# A fitted model's guesses for materials that may not exist (not simulated directly)

Compound & Space group & Case & Functional & Remark & Result \\
\hline
monolayer PtS2 on ZrSiS & - & - & ML-r²SCAN+rVV10 with HSE06 band edges & this method failed a lab check & n-type Schottky barrier 0.72 eV \\
AlAg3P2S6 & P21 & - & ML-DFT-r2SCAN & - & bulk modulus 46.2 GPa \\
Ca2BeN2 & C2/m & - & ML-DFT-HSE06 & - & ε_∞ 4.56 \\
Y5Ga2Sn & I4/mcm & - & ML-DFT-PBEsol & - & electrical resistivity at 300 K 127 micro-ohm cm \\
cubic YNiBi(110) grown on hexagonal AlN(10-10) & - & - & ML-r²SCAN+rVV10 & this method failed a lab check & work of interfacial separation 1.70 J m⁻² \\
Zn3PtBa4 & Pmm2, No. 25 & - & ML-DFT-r2SCAN & - & plasma frequency ω_p 2.75 eV \\
amorphous SiO2/HfO2 with a mixed-oxide dipole layer (75% Ta, 25% Li) & - & - & ML-DFT-r2SCAN & a learned potential made the glass; this method failed a lab check; the HfO2 is largely crystalline & ΔVt -0.488 V \\
glassy P-Si-O (cation ratio P:Si = 89:11) & - & - & ML-r²SCAN+rVV10 & a learned potential made the glass & formation energy per atom -2.27 eV per atom \\
Gd2CBr & R-3m, No. 166 & - & ML-DFT-PBEsol & - & electrical resistivity at 300 K 44.3 micro-ohm cm \\
rhombohedral NiCl2(0001) with an orthorhombic Te2SO7(010) overlayer & - & - & ML-r²SCAN+rVV10 with HSE06 band edges & - & valence-band edge of Te2SO7 above that of NiCl2 -1.38 eV \\
amorphous As31Ge9S46Si14 & - & - & ML-r²SCAN+D3 & a learned potential made the glass & formation energy per atom -0.27 eV per atom \\
CdZn7Mg5O13 & C2/m, No. 12 & - & ML-DFT-r2SCAN & - & ΔE_f -2.05 eV per atom \\
amorphous Mg0.44Zr0.35Hf0.21O1.56 & - & - & ML-r²SCAN with HSE06's shift & a learned potential made the glass; this method failed a lab check & estimated optical gap E_opt from Tauc extrapolation 5.39 eV \\
B2C18O4F12 & P21/c, No. 14 & point defect Co_{i} & an ML model of the study of a defect (r²SCAN+rVV10, against HSE06's band edges) & further charges may be stable & E_form (mid-gap Fermi level, growth conditions favoring the defect) 3.45 eV \\
trigonal Ta2C(0001)/trigonal AlAsO4(01-12) stack & - & - & ML-r²SCAN+rVV10 with HSE06 band edges & this method failed a lab check & n-type Schottky barrier 1.15 eV \\
Cr2Se9 & C2/c & - & ML-DFT-r2SCAN & - & ε_∞ (r2SCAN) 9.5 \\
CuHfGe & I4/mmm, No. 139 & - & ML-DFT-r2SCAN & without LO-TO splitting & highest phonon wavenumber at q = 0 (without LO–TO splitting) 241 1/cm \\
amorphous Al0.77Si0.17B0.06O1.585 & - & - & ML-r²SCAN with HSE06's shift & a learned potential made the glass; this method failed a lab check & estimated optical gap E_opt from Tauc extrapolation 5.89 eV \\
amorphous Ti0.77Pb0.23O1.77 & - & - & ML-r²SCAN+rVV10 & a learned potential made the glass & formation energy per atom -2.99 eV per atom \\
GaSb channel with an a-Si0.5Y0.5O1.5N0.17 dielectric & - & - & ML-r²SCAN with hybrid band edges & a learned potential made the glass; this method failed a lab check & conduction-edge offset (Si0.5Y0.5O1.5N0.17 minus GaSb) 2.77 eV \\
InMnTaSiGe & Pnma, No. 62 & (0 1 2) slab & ML-DFT-r2SCAN & - & WF 4.33 eV \\
Al3GaCu7Ru3 & Pmm2 & - & ML-DFT-r2SCAN & - & shear modulus μ 70 GPa \\
NiSb/ZnO(10-10) contact & - & - & ML-DFT-r2SCAN & - & interface energy 1.22 J m⁻² \\
Ga3Al2Ta3Zr & Pmmn, No. 59 & (1 2 1) slab & ML-RPBE & - & hydrogen adsorption energy calculated with the RPBE functional -0.89 eV \\
C16H10 & P21/c, No. 14 & - & ML-DFT-r2SCAN & without LO-TO splitting & highest phonon wavenumber at q = 0 (without LO–TO splitting) 3377 1/cm \\
ScTeSe4 & C2/m, No. 12 & (0 0 1) slab & ML-r²SCAN+rVV10 & - & WF 5.86 eV \\
MgCaO2 & Cmcm, No. 63 & (1 1 0) slab & ML-DFT-r2SCAN & - & E_vac − E_VBM 4.45 eV \\
Na2Cu4S3 & C2/m & Y on Cu's site, in the growth that favours it most & ML-r²SCAN with HSE06 band edges & further charges may be stable & defect formation energy with E_F halfway between the VBM and CBM 3.18 eV \\
ZrMgY2 & P4/mmm, No. 123 & - & ML-DFT-r2SCAN & - & plasma frequency ω_p 2.84 eV \\
Er on 6H-SiC(000-1) & - & - & ML-DFT-r2SCAN & - & interface energy 0.80 J m⁻² \\
amorphous Sb11Si89 & - & - & ML-r²SCAN+rVV10 & a learned potential made the glass & formation energy per atom 0.22 eV per atom \\
Ca2GaSiRu4Pt2 & P4/mmm & - & ML-DFT-r2SCAN & - & plasma frequency ω_p 4.08 eV \\